Provenance: each value below was estimated by a machine-learned model emulating the named method, and none was calculated or measured. Some random noise has been added.

Using estimated DFT-HSE06, we find that the Eb (energy cost of separating the pair) for neutral pair from neutral constituents for tin on a lattice site complexed with an interstitial hafnium atom (Sn_Si–Hfᵢ) in elemental silicon (Si) is 0.4 eV.
The predicted dopant segregation energy (positive if the dopant prefers the semiconductor interior to every interface site) for one beryllium atom in place of a host Si atom where Ni3Ge meets Si(111) (remark: an idealized interface), using estimated DFT-r2SCAN, is -2.3 eV.
If you need the segregation energy (dopant energy at the best interface site minus that inside the semiconductor) for substitutional gallium at the CoSi/Ge(100) interface (remark: an idealized interface), estimated DFT-r2SCAN gives -0.5 eV.
For a phosphorus-for-oxygen substitution complexed with a gallium-for-scandium substitution in cubic scandium oxide, the association energy (neutral defects, positive if bound) expected from estimated DFT-HSE06 is 1.0 eV.
For the relaxed film-substrate work of separation for a film of In(101) on Ta2O5(111) with 9.0 sulfur atoms per square nanometre at the interface (remark: not checked against measurements), the estimated DFT-r2SCAN value is about 0.0 J m-2.
Modelling Ca on Zn's site next to Sn on Zn's site in InGaZnO4 (P2/m, an ordered alloy) with estimated DFT-HSE06, one finds that the association energy (neutral defects, energy released on pairing) is 0.5 eV.
